| compound | functional | remark | Young's modulus [GPa] |
|---|---|---|---|
| amorphous Co59Ga18Nb15B8 | ML-r2SCAN | a learned potential made the glass; the modulus is about 15% above a fully relaxed glass's | 148 |
| melt-quenched amorphous B0.64Ge0.36O1.53N0.1 | ML-r2SCAN+rVV10 | a learned potential made the glass | 36.3 |
| melt-quenched amorphous SiO2–GeO2–CaO (80 mol% SiO2, 13 mol% GeO2, 7 mol% CaO) | ML-r2SCAN+rVV10 | a learned potential made the glass | 63 |
| melt-quenched amorphous Ge12Sb18Te70 (at.%) | ML-r2SCAN+rVV10 | a learned potential made the glass | 21.0 |
| melt-quenched amorphous C6H31Si63 (mass density 2.160 g cm⁻³) | ML-r2SCAN+rVV10 | a learned potential made the glass | 87 |
| melt-quenched amorphous Ga28Ge57Si15 (at.%) | ML-r2SCAN+rVV10 | a learned potential made the glass | 90 |
| melt-quenched amorphous Al0.55In0.4Si0.05O0.64N0.59 | ML-r2SCAN+rVV10 | a learned potential made the glass | 143 |
| amorphous Zr80Ca20 oxide | ML-r2SCAN+rVV10 | a learned potential made the glass | 124 |
| melt-quenched amorphous MgO | ML-r2SCAN+rVV10 | a learned potential made the glass | 125 |
| a-Mo50Zr35Fe12Ta3 (at.%) | ML-r2SCAN | a learned potential made the glass; the modulus is about 15% above a fully relaxed glass's | 101 |
| amorphous Te50Sb50 oxide | ML-r2SCAN+rVV10 | a learned potential made the glass | 58 |
| melt-quenched amorphous Hf0.88Al0.12O0.89N0.7 | ML-r2SCAN+rVV10 | a learned potential made the glass | 167 |
| melt-quenched amorphous Ta2O5–Y2O3–HfO2 (85.7 mol% Ta2O5, 4.8 mol% Y2O3, 9.5 mol% HfO2) | ML-r2SCAN+rVV10 | a learned potential made the glass | 94 |
| melt-quenched amorphous Se50Ta40Te10 | ML-r2SCAN+rVV10 | a learned potential made the glass | 54 |
| melt-quenched amorphous Mg0.62B0.38O0.5N0.46 | ML-r2SCAN+rVV10 | a learned potential made the glass | 112 |
| melt-quenched amorphous SrO–WO3–Al2O3 (71 mol% SrO, 19.7 mol% WO3, 9.3 mol% Al2O3) | ML-r2SCAN+rVV10 | a learned potential made the glass | 56 |